Estimates, from a fitted model

For each compound: ML-estimated nanoindentation hardness [HV]; ML-estimated incompressibility [gigapascals]; ML-estimated average volume per atom [Å³]; ML-estimated Debye characteristic temperature [kelvins]
NiIr$_3$ | 246, 306, 13.4, 383
Si$_2$CS (P6$_3$/mmc) | 916, 46.3, 15.4, 457
AgEuCeS$_3$ | 197, 58, 24, 242
Pt$_{0.8}$Rh$_{0.2}$ | 81, 265, 14.8, 258
RbAs5Ba2O15 | 414, 56, 15.2, 336
Os$_{0.4}$Ru$_{0.6}$ | 518, 359, 13.7, 512
Ta0.6Ni0.4Se2 | 272, 47.1, 21, 199
CuYBaS$_3$ | 291, 58, 23, 286
P3La | 523, 63, 21, 314
LaCuBiS3 | 186, 52, 23, 231
Ta$_{0.9723}$P$_{0.0277}$ | 361, 209, 17.9, 261
BiS (C2/m) | 103, 40.2, 27, 163
BaLaCsS3 | 174, 33.4, 33, 206
Be$_{12}$Sc | 1060, 114, 9.1, 1096
Ti2Pd0.95Ni0.05 | 357, 147, 16.0, 357
Al$_7$O$_{12}$Pb | 1472, 179, 10.1, 653
TiS$_{12}$ | 113, 11.0, 25, 203
Yb$_5$Si$_3$ | 387, 58, 24, 227
TbNi3B0.1C0.9 | 628, 158, 12.6, 327
Hf$_5$SiGe$_2$ | 898, 141, 18.7, 309
NCl$_3$ | 54, 6.8, 25, 160
AlCuGe | 567, 96, 15.6, 328
CdGd$_2$Ge$_2$ | 420, 77, 23, 269
Hg$_4$Li | 47.0, 33.9, 21, 106